Estimated by a model fitted to DFT

| compound | space group | system | method | result |
|---|---|---|---|---|
| germanium | - | substitutional P impurity next to a vanadium interstitial | estimated HSE06 | pairing energy (isolated defects minus complex) for P_Ge⁺ + vanadiumᵢ⁰ + e⁻ → (P_Ge-vanadiumᵢ)⁰ 0.45 eV |
| silicon | - | vacancy–N defect pair (V_Si–Nᵢ) | surrogate HSE06 | pairing energy (isolated defects minus complex) for Fermi energy at the valence band edge 2.38 eV |
| A-lanthana | - | Mg–F defect pair (Mg_La–Fᵢ) | ML-estimated HSE06 | pairing energy (isolated defects minus complex) for Mg_La⁻ + Fᵢ⁻ → (Mg_La-Fᵢ)²⁻ 0.2 eV |
| 2H-tungsten diselenide | P6₃/mmc | Nb–Si defect pair (Nb_W–Si_Se) | ML-HSE06 | pairing energy (isolated defects minus complex) for Nb_W⁻ + Si_Se⁰ → (Nb_W-Si_Se)⁻ -0.11 eV |
| diamond (carbon) | - | N–Be defect pair (N_C–Beᵢ) | ML-estimated HSE06 | pairing energy (isolated defects minus complex) for N_C⁰ + Beᵢ⁰ → (N_C-Beᵢ)⁰ 2.61 eV |
| IGZO | P2/m | Na–Ta defect pair (Na_Zn–Ta_Zn), an ordered alloy | surrogate HSE06 | pairing energy (isolated defects minus complex) for Na_Zn⁻ + Ta_Zn³⁺ → (Na_Zn-Ta_Zn)²⁺ 1.18 eV |
| monoclinic zirconium dioxide | P2₁/c | P–P defect pair (P_O–P_Zr) | ML-estimated HSE06 | pairing energy (isolated defects minus complex) for P_O⁷⁺ + P_Zr⁺ → (P_O-P_Zr)⁸⁺ 0.68 eV |
| monoclinic HfO2 | P21/c | C on Hf's site next to interstitial F | surrogate HSE06 | pairing energy (isolated defects minus complex) for C_Hf⁰ + Fᵢ⁻ → (C_Hf-Fᵢ)⁻ 1.11 eV |
| rutile GeO2 | P42/mnm | Sc on Ge's site next to Y on Ge's site | estimated HSE06 | pairing energy (isolated defects minus complex) for neutral pair from neutral constituents 0.74 eV |
| beta-gallium(III) oxide | - | P–F defect pair (P_O–Fᵢ) | estimated HSE06 | pairing energy (isolated defects minus complex) for P_O⁺ + Fᵢ⁻ → (P_O-Fᵢ)⁰ 1.41 eV |
| θ-Al2O3 | C2/m | Li on Al's site next to Si on Al's site | surrogate HSE06 | pairing energy (isolated defects minus complex) for Fermi energy at the valence band edge -0.25 eV |
| zinc(II) selenide | - | Al–K defect pair (Al_Zn–Kᵢ) | ML-HSE06 | pairing energy (isolated defects minus complex) for Fermi energy at the conduction band edge -0.35 eV |
| 4H-silicon carbide | P6₃mc | Mg–Si defect pair (Mg_Si–Siᵢ) | ML-predicted HSE06 | pairing energy (isolated defects minus complex) for Mg_Si⁰ + Siᵢ²⁺ → (Mg_Si-Siᵢ)²⁺ 2.52 eV |
| alpha-beryllia | - | Ca–H defect pair (Ca_Be–Hᵢ) | ML-HSE06 | pairing energy (isolated defects minus complex) for Ca_Be⁰ + Hᵢ⁻ → (Ca_Be-Hᵢ)⁻ 0.52 eV |
| rutile (titania) | - | Ga–Sr defect pair (Ga_Ti–Sr_Ti) | surrogate HSE06 | pairing energy (isolated defects minus complex) for Ga_Ti⁰ + Sr_Ti⁰ → (Ga_Ti-Sr_Ti)⁰ 0.64 eV |
| bixbyite indium(III) oxide | Ia3̄ | Ca–Si defect pair (Ca_In–Si_O) | ML-estimated HSE06 | pairing energy (isolated defects minus complex) for Ca_In⁻ + Si_O⁴⁺ → (Ca_In-Si_O)³⁺ 2.22 eV |
| aluminum nitride | - | Zn–Fe defect pair (Zn_Al–Feᵢ) | estimated HSE06 | pairing energy (isolated defects minus complex) for neutral pair from neutral constituents 3.5 eV |
| gallium(III) phosphide | - | La–Sr defect pair (La_Ga–Sr_Ga) | estimated HSE06 | pairing energy (isolated defects minus complex) for Fermi energy at the valence band edge 0.22 eV |
| wurtzite GaN | P63mc | interstitial C next to interstitial Li | estimated HSE06 | pairing energy (isolated defects minus complex) for Cᵢ⁻ + Liᵢ⁺ → (Cᵢ-Liᵢ)⁰ 1.26 eV |
| quartz (silicon dioxide) | P3₂21 | C–O defect pair (C_O–Oᵢ) | surrogate HSE06 | pairing energy (isolated defects minus complex) for C_O⁺ + Oᵢ⁰ → (C_O-Oᵢ)⁺ 5.59 eV |
| gallium(III) arsenide | - | Zr–N defect pair (Zr_Ga–Nᵢ) | ML-HSE06 | pairing energy (isolated defects minus complex) for Fermi energy at the valence band edge 0.14 eV |
| ordered Hf₀.₅Zr₀.₅O₂ | Pc | In–K defect pair (In_Hf–K_Zr), an ordered alloy | surrogate HSE06 | pairing energy (isolated defects minus complex) for In_Hf⁰ + K_Zr⁺ → (In_Hf-K_Zr)⁺ 0.64 eV |
| zinc telluride | - | Se–Y defect pair (Se_Te–Y_Zn) | ML-predicted HSE06 | pairing energy (isolated defects minus complex) for neutral pair from neutral constituents 0.29 eV |
| zircon-type hafnium orthosilicate | - | As–P defect pair (As_O–P_Si) | ML-estimated HSE06 | pairing energy (isolated defects minus complex) for As_O⁵⁺ + P_Si⁺ → (As_O-P_Si)⁶⁺ -1.1 eV |